Machine-learning estimates (not first-principles results):

| formula | space group | system | functional | phononic thermal diffusivity [mm²/s] |
|---|---|---|---|---|
| cubic Au3InSc4Mg4S16 | I-43d, cubic | temperature: 300 K | ML-r2SCAN | 0.80 |
| triclinic AlFeCdO4 | P-1, triclinic | temperature: 300 K | ML-r²SCAN+U | 3.11 |
| triclinic Be2Mg4P3N | P-1, triclinic | temperature: 300 K | ML-r²SCAN+rVV10 | 1.97 |
| monoclinic ScAgBaS3 | P2_1/m, monoclinic | temperature: 300 K | ML-r2SCAN | 0.90 |
| tetragonal BeAs2 | P4_32_12, tetragonal | temperature: 300 K | ML-r2SCAN | 20.2 |
| trigonal Lu2O2Te | P-3m1, trigonal | temperature: 300 K | ML-r2SCAN | 4.1 |
| tetragonal PdBr2 (palladous bromide) | P4_2/mnm, tetragonal | temperature: 300 K | ML-r2SCAN | 1.43 |
| trigonal Ni5Sr6O15 | P321, trigonal | temperature: 300 K | ML-r²SCAN+U | 0.73 |